| compound | space group | functional | reflectance at a wavelength of 550 nm [%] |
|---|---|---|---|
| Rh$_8$Pd$_6$Ni$_{13}$Ga$_3$ | R$\bar{3}$m, no. 166 | ML-r2SCAN | 65 |
| Cu2AgZn3 | P4/mmm | ML-r2SCAN | 68 |
| Mo$_2$Cr$_2$Zr$_3$ | R$\bar{3}$m, no. 166 | ML-r2SCAN | 58 |
| ScHf$_{14}$C$_2$N$_7$ | P$\bar{3}$m1, no. 164 | ML-r2SCAN | 45 |
| Au$_7$Pd$_4$In$_6$MgSr$_2$ | Pmm2, no. 25 | ML-r2SCAN | 66 |
| Tc$_3$Mg$_2$Ba$_4$O$_9$ | P$\bar{3}$1c, no. 163 | ML-r2SCAN | 24 |
| Mg2Pd8As | Amm2 | ML-r2SCAN | 58 |
| Pt2Ir3Se | P4/mmm | ML-r2SCAN | 67 |
| CuZr2In4Zn | R-3m | ML-r2SCAN | 54 |
| Y8Sb4C2SeS | Cmc21 | ML-r2SCAN | 36 |
| AlNbTi$_2$B$_8$ | P6/mmm, no. 191 | ML-r2SCAN | 54 |
| InCa2Rh | Cmcm | ML-r2SCAN | 53 |
| Pd$_3$Y | R$\bar{3}$m, no. 166 | ML-r2SCAN | 54 |
| Fe$_4$AlMnLa | P6$_3$mc, no. 186 | ML-r2SCAN | 56 |
| La$_2$PaGe$_3$Ir$_2$Rh$_2$ | Cmcm, no. 63 | ML-r2SCAN | 46 |
| NiCa$_3$Li | P2$_1$/m, no. 11 | ML-r2SCAN | 65 |
| Ca2Pd3AlAs4 | P-4m2 | ML-r2SCAN | 36 |
| AlCuPtCo | Pmmm, no. 47 | ML-r2SCAN | 60 |
| PdMn$_5$ | Cmmm, no. 65 | ML-r2SCAN | 50 |
| SnCu$_5$Zr$_2$Si$_2$ | P$\bar{3}$m1, no. 164 | ML-r2SCAN | 51 |
| Sr2In3Si4 | Cmce | ML-r2SCAN | 62 |
| La2Mg4RuPt | Amm2 | ML-r2SCAN | 55 |
| Y$_4$LaCa | C2/m, no. 12 | ML-r2SCAN | 57 |
| V$_2$C | R$\bar{3}$m, no. 166 | ML-r2SCAN+rVV10 | 55 |
| Y3SSe3 | P21/m | ML-r2SCAN | 14 |
| Sn$_2$Co$_6$Cr$_6$Th | P2$_1$, no. 4 | ML-r2SCAN | 55 |
| AgAs | P6$_3$/mmc, no. 194 | ML-r2SCAN+rVV10 | 67 |
| Fe7Ge8RuRh8 | P-42m | ML-r2SCAN | 53 |
| Pt$_3$Se | Immm, no. 71 | ML-r2SCAN | 59 |
| CuMg$_2$Sc$_3$ | P4/mmm, no. 123 | ML-r2SCAN | 54 |
| GaPt$_4$Si$_3$ | Pm, no. 6 | ML-r2SCAN | 45 |
| PdRhMg$_4$ | C2/m, no. 12 | ML-r2SCAN | 54 |